Machine-learning estimates, not calculations

ML-predicted r2SCAN+rVV10 predicts that CuAu-I-type MnPt (001)/tetragonal BaNb4O6 (001) has a work per unit area to separate the interface into two free surfaces of 2.5 J/m^2.
ML-predicted r2SCAN+rVV10 gives L12 ThRh3 (100)/tetragonal CrO2 (100) a work per unit area to separate the interface into two free surfaces of 2.54 J/m^2.
ML-predicted r2SCAN+rVV10 predicts that tetragonal V8N (100)/orthorhombic CaTi2O4 (021) has a work per unit area to separate the interface into two free surfaces of 3.59 J/m^2.
ML-predicted r2SCAN+rVV10 predicts that orthorhombic Cu3Sn (001)/orthorhombic Al2TiO5 (011) (remark: this method failed a lab check: work of separation) has a work per unit area to separate the interface into two free surfaces of 0.37 J/m^2.